Nb, dilute Mn impurity | ML-r2SCAN | solution energy relative to the elemental solute: 0.2 eV
VRuIrPt [Pmmm] | ML-r2SCAN | intraband plasma frequency: 5.6 eV
La3Zr4Al4 [Immm], (011) surface | an ML model of the study of adsorption in HSE06+D4 (starting from r²SCAN's structures) | HSE06+D4 adsorption energy of sulfur: -3.7 eV
Al0.0625Ga0.9375As0.5Sb0.5/InAlAs (In fraction 0.75) heterojunction (substrate: In0.375Al0.625As(001)) | ML-HSE06 with spin–orbit coupling (remark: this method failed a lab check) | conduction band offset ΔEc (positive if lower in Al0.0625Ga0.9375As0.5Sb0.5): -0.4 eV
(211)-oriented Ca6 F11 H3 Na2 surface [#131] | ML-r2SCAN | ionization energy: 5.2 eV
(10-2)-oriented Fe1 Li3 O4 surface [#13], from the bulk band edges | ML-HSE06 | ionization energy: 6.7 eV
Ge-Zr-Ba-O glass (cation ratio Ge:Zr:Ba = 53:36:11) | ML-r²SCAN+rVV10 (remark: a learned potential made the glass) | density ρ: 4.7 g/cm3
Al3 Ba1 Ga1 [#107] | ML-PBEsol | modulus of elasticity in shear: 39 GPa